Ca2YRh9 [R-3m] by ML-DFT (PBEsol) -> shear modulus G 59 GPa
Sc₂Ti₃Ge₄ [P-1] by ML-r2SCAN meta-GGA -> shear modulus G 74 GPa
C₆HN₂OS₄ [Fdd2] by ML-r²SCAN+rVV10 -> shear modulus G 7.1 GPa
GeCd [Pm-3m] by ML-r2SCAN meta-GGA -> shear modulus G 10.0 GPa
Fr₂KYbCl₆ [Fm-3m] by ML-r²SCAN+rVV10 -> shear modulus G 10.5 GPa
Zr₆Al₄C₃H₂ [P-3m1] by ML-r2SCAN meta-GGA -> shear modulus G 87 GPa
Sr₅Mg₂Al₅Pd₃ [P4₂/mnm] by ML-r²SCAN+rVV10 -> shear modulus G 24.1 GPa
K₅SnSb₃ [P2₁/c] by ML-r2SCAN meta-GGA -> shear modulus G 8.0 GPa